These calculated values have been blurred a little, so none is exact

crystal & system & theory & binding energy E$_b$ (positive if bound) for ($\mathrm{Cl_{C}}$-$\mathrm{Ti_{Si}}$)$^{2+}$ from $\mathrm{Cl_{C}}^{2+}$ + $\mathrm{Ti_{Si}}^{0}$ [eV] \\
\hline
4H-SiC & titanium incorporated on the silicon sublattice complexed with chlorine incorporated on the carbon sublattice ($\mathrm{Ti_{Si}}$–$\mathrm{Cl_{C}}$) & approximate HSE06 & 1.29 \\